Surrogate-model predictions

the RuAl (110) [Pm-3m]/Ba<sub>2</sub>HfS<sub>4</sub> (110) [I4/mmm] interface was studied in ML-r²SCAN+rVV10 (remark: this method failed a lab check: work of separation), where its work of separation W<sub>sep</sub> equals 1.6 J m⁻².

R-3m PdCoO2(0001) on Pbcm TlF(100) was studied in ML-r²SCAN+rVV10 (remark: this method failed a lab check: work of separation), where its work of separation W<sub>sep</sub> equals 1.55 J m⁻².

Within ML-r²SCAN+rVV10, R-3m Ge4As2Te7(0001) on Fm-3m RbH(100) is found to have a work of separation W<sub>sep</sub> of 0.24 J m⁻².

Within ML-r²SCAN+rVV10, the Th<sub>2</sub>N<sub>2</sub>Te (101) [I4/mmm]/YSF (0001) [P6<sub>3</sub>/mmc] interface is found to have a work of separation W<sub>sep</sub> of 1.68 J m⁻².